Estimates from a network trained on simulations for possibly hypothetical materials.

NpCl₃ in P6₃/m | ML-r2SCAN+rVV10 shifted to the HSE06 gap | birefringence in the long-wavelength limit: 0.048
AgCs₄Br₅ in R3̄m | ML-r2SCAN+rVV10 shifted to the HSE06 gap | birefringence in the long-wavelength limit: 0.0056
BaSrInGeN in P21/m | ML-r2SCAN+rVV10 shifted to the HSE06 gap | birefringence in the long-wavelength limit: 0.89
TiCsK₂F₆ in Immm | ML-r2SCAN+U shifted to the HSE06 gap | birefringence in the long-wavelength limit: 0.0094
La3Mn3O8Se2 in P21/m | ML-r2SCAN+U shifted to the HSE06 gap | birefringence in the long-wavelength limit: 0.208
ZnMg₂Te₃ in Cc | ML-r2SCAN+rVV10 shifted to the HSE06 gap | birefringence in the long-wavelength limit: 0.0053
SnCd₂I₆ in C2/m | ML-r2SCAN+rVV10 shifted to the HSE06 gap | birefringence in the long-wavelength limit: 0.070
PbTl₂Cl₈ in C2/m | ML-r2SCAN+rVV10 shifted to the HSE06 gap | birefringence in the long-wavelength limit: 0.186
MoPO₄·H₂O in C2/c | ML-r2SCAN shifted to the HSE06 gap | birefringence in the long-wavelength limit: 0.110
Na3Si9Te10As3Se5 in P-6m2 | ML-r2SCAN+rVV10 shifted to the HSE06 gap | birefringence in the long-wavelength limit: 0.219
N₂₆H₄₂Si₂ in P1̄ | ML-r2SCAN+rVV10 shifted to the HSE06 gap | birefringence in the long-wavelength limit: 0.070
ClCrF4 in P21/c | ML-r2SCAN+U shifted to the HSE06 gap | birefringence in the long-wavelength limit: 0.266
Na3Ca3LaSb4 in P63mc | ML-r2SCAN+rVV10 shifted to the HSE06 gap | birefringence in the long-wavelength limit: 0.062
AlMgCsS₃ in C222₁ | ML-r2SCAN+rVV10 shifted to the HSE06 gap | birefringence in the long-wavelength limit: 0.035
BaH₃P₂O₆ in P2₁/c | ML-r2SCAN shifted to the HSE06 gap | birefringence in the long-wavelength limit: 0.029
LiAsGeS in Pm | ML-r2SCAN shifted to the HSE06 gap | birefringence in the long-wavelength limit: 0.222